## K6BaMn2Ag2Te8 [P21/c]
ML-r2SCAN+rVV10 results
bulk modulus B_0: 21.9 GPa

## Ta-Zr-Nb-Ge-O glass (cation ratio Ta:Zr:Nb:Ge = 43:37:15:5)
ML-r2SCAN+rVV10 results
remark: a learned potential made the glass
formation energy relative to the pure elements: -3.15 eV atom⁻¹

## NaCr2RhO8(13-1) slab [C2/m]
ML-r2SCAN results
surface energy γ: 0.57 J/m²

## Ag2PtO3 [C2/m]
ML-GW (G0W0 from r2SCAN) results
estimated electronic band gap: 1.38 eV

## amorphous SiO2/HfO2 with a mixed-oxide dipole layer (50% Ca, 50% U)
ML-r2SCAN results
remark: a learned potential made the glass; this method failed a lab check; the HfO2 is largely crystalline
ΔV_T: -0.382 V

## BaPdF4(100) slab [I4/mcm]
ML-r2SCAN results
IP: 6.21 eV

## Bi4Sb3Se [P-3m1]
ML-r2SCAN+rVV10 results
shear modulus: 18.8 GPa

## Na3MgH5 [I41/a]
ML-r2SCAN results
shear modulus: 18.6 GPa

## monolayer phosphorene on ZrTe2
ML-r2SCAN+rVV10 results
work of separation without relaxation: 0.28 J/m²

## Rh(001) on TeO2(101)
ML-r2SCAN+rVV10 with HSE06 band edges results
n-type Schottky barrier height: 2.00 eV

## amorphous As61Zn39 oxide
ML-r2SCAN results
remark: a learned potential made the glass
energy of formation (E_form): -1.92 eV atom⁻¹

## Ca2Mo4Al3B3(001) slab [Cmcm]
ML-RPBE results
E_ad of S using RPBE: -2.75 eV

## Mg-Al-Sc-Sr-O glass (cation ratio Mg:Al:Sc:Sr = 64:24:9:3)
ML-r2SCAN results
remark: a learned potential made the glass
estimated electronic gap counting tail states: 3.62 eV

## scheelite-type SrZnF4
ML-DD-r2SCANH with spin-orbit coupling results
estimated electronic band gap: 10.89 eV

## Se-Sb-As glass (18 at.% Sb and 13 at.% As, balance Se)
ML-r2SCAN+D3 results
remark: a learned potential made the glass
energy of formation (E_form): -0.05 eV atom⁻¹

## Ti3Ir on amorphous HfO2 with 7 O/nm² between them
ML-r2SCAN results
remark: a learned potential made the glass; this method failed a lab check
eWF: 3.66 eV